Source of all values: a machine-learned model estimating the named method's output, not calculations or measurements. Some random noise has been added.

Within surrogate r2SCAN, the relaxed separation work for a film of Nb(110) on V2C(111) (ζ-Fe2N structure) with O at an areal density of 10.1 nm^-2 at the interface (remark: not checked against measurements) comes to about 2.39 J/m2.
Question: For a film of RuAl(110) on orthorhombic perovskite-type YAlO3(100) with 2.6 atoms of N per square nanometre at the interface (remark: this method failed a lab check: a work of adhesion's change between two substrates), what is the relaxed film-substrate work of separation in surrogate r2SCAN+rVV10? Answer: 1.56 J/m2.
For an overlayer of Pd(111) on delafossite-type PtCoO2(01-12) with C at an areal density of 8.7 nm^-2 at the buried interface (remark: not checked against measurements), the relaxed adhesion energy (work per area to split the interface, minimized over which surface keeps the impurity) at the surrogate r2SCAN level of theory is 1.7 J/m².
[surrogate r2SCAN] The work of separation after relaxation for a layer of Cu(001) on a substrate of N-ended tungsten carbide-type TaN(0001) with Si at an areal density of 2.9 nm^-2 sandwiched between them (remark: not checked against measurements) is about 2.0 J/m2.
Surrogate r2SCAN+rVV10 puts the relaxed interfacial work of separation for a layer of W(110) on a substrate of MoSi2(101) (molybdenum disilicide structure) with B impurities at 6.2e14 cm⁻² sandwiched between them (remark: this method has passed no lab check, and failed one on pairs that react) at about 4.3 J/m2.
The surrogate r2SCAN number for the relaxed interfacial work of separation of Sn(100) in contact with Mo2N(101) (anti-anatase structure) across an interface containing 7.9e14 Cl atoms per square centimetre (remark: not checked against measurements) is about 0.23 J/m2.
